Within ML-DFT-r2SCAN, the SnPd9 (001) surface (P4/m) is found to have an E_surf of 1.64 J m-2.

Within ML-DFT-HSE06, PbAsO3 (P2_1/c) is found to have a predicted VBM–CBM gap of 4.30 eV.

SiGe3 covered by La2O3 was studied in ML-r²SCAN with hybrid band edges (remark: a learned potential made the glass; this method failed a lab check), where its conduction band offset (La2O3 relative to SiGe3) equals 2.43 eV.

the Zn17Sc2 (01-15) surface (R-3m) was studied in ML-DFT (LDA), where its E_surf equals 1.39 J m-2.

Within ML-DFT-r2SCAN, Ga2Pd3V (P4/mmm) is found to have a formation energy from the elements of -0.52 eV/atom.

Ta5Si3 on diamond (111) was studied in ML-DFT-r2SCAN, where its γ_int equals 3.67 J m-2.

the (H3O)Bi(H5O2)F5·2H2O (010) surface (Pc) (from the bulk band edges) was studied in ML-DFT-HSE06, where its ionisation energy equals 8.31 eV.

Within ML-DFT-r2SCAN, a neutral O vacancy in Ba2SnO4 (P42/ncm) (O-rich) is found to have a defect formation enthalpy ΔHf of 4.65 eV.